{"compound": "P-4m2 CdZnTe2(112) [zincblende (110)] contacted by P-3m1 Ta2C(01-11)", "method": "ML-r²SCAN+rVV10 with HSE06 band edges", "remark": "this method failed a lab check", "n-type Schottky barrier [eV]": 0.31}
{"compound": "Cmc2_1 Bi2GeO5(100) contacted by Fm-3m Pb(110)", "method": "ML-r²SCAN+rVV10 with HSE06 band edges", "remark": "this method failed a lab check", "n-type Schottky barrier [eV]": 0.38}
{"compound": "F-43m HfPdSn(100) contacted by P-6m2 TaN(10-10)", "method": "ML-r²SCAN+rVV10 with HSE06 band edges", "remark": "this method failed a lab check", "n-type Schottky barrier [eV]": 0.33}
{"compound": "Cmcm YSi(111) on Fm-3m K2Pt(111)", "method": "ML-r²SCAN+rVV10 with HSE06 band edges", "remark": "this method failed a lab check", "n-type Schottky barrier [eV]": 0.18}
{"compound": "Pnna SnWO4(100) contacted by Pm-3n V3Sb(111), lattice match 2", "method": "ML-r²SCAN+rVV10 with HSE06 band edges", "remark": "this method failed a lab check", "n-type Schottky barrier [eV]": 0.14}
{"compound": "P6_3mc BeO(11-20) contacted by C2/c Pd5B2(100)", "method": "ML-r²SCAN+rVV10 with HSE06 band edges", "remark": "this method failed a lab check", "n-type Schottky barrier [eV]": 5.16}
{"compound": "Pnma YF3(101) contacted by P-6m2 WN(0001)", "method": "ML-r²SCAN+rVV10 with HSE06 band edges", "remark": "this method failed a lab check", "n-type Schottky barrier [eV]": 3.46}
{"compound": "I-42d ZnSnSb2(100) contacted by Pm-3m ZrIr3(100)", "method": "ML-r²SCAN+rVV10 with HSE06 band edges", "remark": "this method failed a lab check", "n-type Schottky barrier [eV]": 0.44}
{"compound": "Fm-3m PbS(100) contacted by Pm-3m ScAl3(110)", "method": "ML-r²SCAN+rVV10 with HSE06 band edges", "remark": "this method failed a lab check", "n-type Schottky barrier [eV]": -0.22}
{"compound": "Pmn2_1 Te2SO7(010) contacted by P6_422 TaSi2(10-10)", "method": "ML-r²SCAN+rVV10 with HSE06 band edges", "remark": "this method failed a lab check", "n-type Schottky barrier [eV]": 1.38}
{"compound": "Pm-3m LuPd(100) on R-3m KDyS2(10-14), fit 2", "method": "ML-r²SCAN+rVV10 with HSE06 band edges", "remark": "this method failed a lab check; 4f levels left out", "n-type Schottky barrier [eV]": 0.46}
{"compound": "F-43m GaN(110) contacted by Fm-3m Au(100), lattice match 2", "method": "ML-r²SCAN+rVV10 with HSE06 band edges", "remark": "this method failed a lab check", "n-type Schottky barrier [eV]": 1.17}
{"compound": "P6/mmm AlB2(0001) on F-43m GaP(110)", "method": "ML-r²SCAN+rVV10 with HSE06 band edges", "remark": "this method failed a lab check", "n-type Schottky barrier [eV]": 1.02}
{"compound": "P-6m2 WC(10-10) on R-3m UO2F2(0001)", "method": "ML-r²SCAN+rVV10 with HSE06 band edges", "remark": "this method failed a lab check", "n-type Schottky barrier [eV]": 1.26}
{"compound": "Cmcm CaAg(111) on P42/mnm ZnF2(100)", "method": "ML-r²SCAN+rVV10 with HSE06 band edges", "remark": "this method failed a lab check", "n-type Schottky barrier [eV]": 0.64}
{"compound": "P4_2/nmc ZrO2(100) contacted by P4/mbm Mo3B2(201)", "method": "ML-r²SCAN+rVV10 with HSE06 band edges", "remark": "this method failed a lab check", "n-type Schottky barrier [eV]": 1.70}
{"compound": "R3m InGaZnO4(11-20) contacted by Pnma Ru2Si(100)", "method": "ML-r²SCAN+rVV10 with HSE06 band edges", "remark": "this method failed a lab check", "n-type Schottky barrier [eV]": 0.16}
{"compound": "P-1 In4Sn3O12(01-1) contacted by Im-3m Mo(100)", "method": "ML-r²SCAN+rVV10 with HSE06 band edges", "remark": "this method failed a lab check", "n-type Schottky barrier [eV]": -0.60}
{"compound": "I4_1/amd ScPO4(110) contacted by P2_1/m HfTe3(001)", "method": "ML-r²SCAN+rVV10 with HSE06 band edges", "remark": "this method failed a lab check", "n-type Schottky barrier [eV]": 2.55}
{"compound": "P21/m ZrTe3(001) on P-6m2 InSe(0001)", "method": "ML-r²SCAN+rVV10 with HSE06 band edges", "remark": "this method failed a lab check", "n-type Schottky barrier [eV]": 0.45}
{"compound": "Pc Ag2ZnSiO4(010) contacted by I4/mcm Ta5Si3(110)", "method": "ML-r²SCAN+rVV10 with HSE06 band edges", "remark": "this method failed a lab check", "n-type Schottky barrier [eV]": 0.12}
{"compound": "Fm-3m Co2MnSi(110) on Ia-3 La2O3(110)", "method": "ML-r²SCAN+rVV10 with HSE06 band edges", "remark": "this method failed a lab check", "n-type Schottky barrier [eV]": 1.92}
{"compound": "Cmcm Fe3Al2Si4(010) on P4/nmm ThOS(001)", "method": "ML-r²SCAN+rVV10 with HSE06 band edges", "remark": "this method failed a lab check", "n-type Schottky barrier [eV]": -0.29}
{"compound": "R-3 ZnTiO3(0001) contacted by I4/mmm In(110)", "method": "ML-r²SCAN+rVV10 with HSE06 band edges", "remark": "this method failed a lab check", "n-type Schottky barrier [eV]": 1.36}